Th9Ti3Sb2P10O54 (space group P4/nbm) by ML-r2SCAN+rVV10 => rigidity modulus 52 GPa
MgCuAg3Bi (space group I4/mcm) by ML-r2SCAN meta-GGA => rigidity modulus 22.1 GPa